Estimated by a model fitted to DFT

formula, theory, remark, work of separation per unit area [J/m²]
I4/mmm ZrAl3 (001)/P-4m2 AlInAs2 (100) [zincblende (110)] interface, surrogate r2SCAN+rVV10, this method failed a lab check: work of separation, 1.43
P-3m1 HfTe2(0001) on I41/a SrWO4(112), surrogate r2SCAN+rVV10, this method failed a lab check: work of separation, 0.32
Im-3m Fe (100)/P6_3/mmc InGaO3 (0001) interface, surrogate r2SCAN+rVV10, this method failed a lab check: work of separation, 1.87
P6_3/mmc Zr (10-11)/Pm-3m Ti3AlC (100) interface, surrogate r2SCAN+rVV10, -, 3.66
P6_3mc InN (0001)A/P-3m1 Ge2As2Te5 (0001) interface, surrogate r2SCAN+rVV10, -, 1.1
Fm-3m Cs2PtCl6(100) on Pbcn BiVO4(010), surrogate r2SCAN+rVV10, -, 0.21
Pm-3m VIr3 (111)/F-43m ZnS (110) interface, surrogate r2SCAN+rVV10, this method failed a lab check: work of separation, 1.83
Pnma Ni2Si (100)/Cmcm CaAg (111) interface, surrogate r2SCAN+rVV10, -, 2.5
P-6m2 MoC(10-10) on Pnma CoB(210), surrogate r2SCAN+rVV10, -, 4.6
Fm-3m ScAs (100)/Pnma Sr2Sn (001) interface, surrogate r2SCAN+rVV10, this method failed a lab check: work of separation, 0.83
P6/mmm LaCu2(10-11) on P63/mmc Pm(0001), surrogate r2SCAN+rVV10, -, 2.24
R32 Ni3Se2(01-12) on R-3m Sr2NI(10-14), surrogate r2SCAN+rVV10, this method failed a lab check: work of separation, 0.42